All values below are estimates from a machine-learned model of what the named method would give, not calculations or measurements. Some random noise has been added.

For the binding energy (drop in energy from two distant neutral defects to one neutral pair) for Nb at an interstitial site paired with a single Na atom replacing Si at nearest-neighbour distance in SiGe, the surrogate HSE06 value is 2.7 eV.
The short answer is that the surrogate HSE06 neutral-state binding energy for Ge with Mo occupying one Ge site sitting right next to one La atom in place of a host Ge atom is 2.3 eV.
What does surrogate HSE06 give for the interstitial detachment energy (cost of moving the added interstitial far from the cluster, all species neutral) of Hf at an interstitial site trapped by the dopant-decorated vacancy S3V in Ge? 2.4 eV.
System: an interstitial Ti atom held at the vacancy-centred ZnV cluster in germanium (remark: all defects neutral); functional: surrogate HSE06; interstitial trapping energy: 2.67 eV.
What does surrogate HSE06 give for the neutral-pair binding energy of a pair of adjacent defects in silicon comprising Br on the Si sublattice and a single vanadium interstitial? 1.9 eV.
[surrogate HSE06] The neutral-pair binding energy for Hf occupying one Si site as a nearest neighbour of Pd substituting for Ge in SiGe (F-43m) is about 1.3 eV.
If surrogate HSE06 is used for the nearest-neighbour configuration of Na at an interstitial site and one Nb atom in place of a host Si atom in silicon, the resulting pair binding strength (energy by which the neutral pair lies below its separate neutral constituents) is 1.3 eV.
System: a single In atom replacing Ge in the first coordination shell of Pt at an interstitial site in SiGe, ordered as zinc blende (the real alloy is random); functional: surrogate HSE06; pair binding energy (energy of the isolated neutral defects minus that of the neutral pair): 1.1 eV.
